Machine-learning estimates for materials that may not exist:

- InI2Cl (P1), (101) surface: ML-r2SCAN+rVV10 specific surface energy 0.18 J/m^2
- YCuS<sub>2</sub> (Pnma, #62), point defect As<sub>S</sub>, in the growth regime where the defect forms most readily: ML-r2SCAN with HSE06 band edges (remark: further charges may be stable) defect formation energy E^f for a mid-gap Fermi level 1.27 eV
- Ni<sub>6</sub>Al<sub>2</sub>N (Fm-3m, #225): ML-r2SCAN shear modulus 68 GPa
- MnZn<sub>2</sub>Ga<sub>6</sub>Se<sub>4</sub>S<sub>8</sub> (R3m, #160): ML-DD-RSH-CAM with spin-orbit coupling predicted electronic band gap 2.05 eV
- ordered Sr<sub>1.5</sub>Ca<sub>1.5</sub>Au<sub>2</sub> (Amm2, #38): ML-r2SCAN incompressibility 38.2 GPa
- Ba<sub>3</sub>Cl<sub>4</sub>F<sub>2</sub> (Fm-3m, #225): ML-r2SCAN+rVV10 predicted electronic band gap 5.94 eV
- Rb<sub>4</sub>BeTlCuF<sub>10</sub> (P6<sub>3</sub>mc, #186): ML-r2SCAN+U E<sub>form</sub> -2.78 eV atom⁻¹
- ordered Zn<sub>0.4375</sub>Hg<sub>0.0625</sub>Cd<sub>0.5</sub>Te<sub>0.5</sub>S<sub>0.5</sub> (P1, #1): ML-r2SCAN electronic dielectric permittivity ε<sub>el</sub> (r2SCAN meta-GGA) 7.02
- C (R-3m, #166), dilute point defect N<sub>C</sub>: ML-r2SCAN+rVV10 enthalpy of dissolution of the solute from its elemental form 0.78 eV
- BeB12H12 (P62): ML-r2SCAN incompressibility 10.4 GPa
- Ta3B4 on AlAs(110): ML-r2SCAN interface energy per unit area 1.84 J/m^2
- RaNb<sub>2</sub>O<sub>6</sub> (Pbam, #55): ML-r2SCAN hole mass 2.38 mₑ
- CuZn(110) on C(0001) (graphite structure): ML-r2SCAN+rVV10 (remark: this method failed a lab check) ideal work of separation 0.38 J/m^2
- Mg2Mo2AlN5 (C2/m): ML-HSE06 predicted electronic band gap 1.06 eV
- Ti<sub>3</sub>Be<sub>2</sub>GaCo<sub>4</sub> (Fd-3m, #227): ML-r2SCAN bare plasma frequency ω<sub>pl</sub> 2.48 eV
- Cs<sub>4</sub>Ba<sub>3</sub>Ni<sub>3</sub>IrRu<sub>3</sub>O<sub>22</sub> (P312, #149): ML-r2SCAN electron effective mass 9.0 mₑ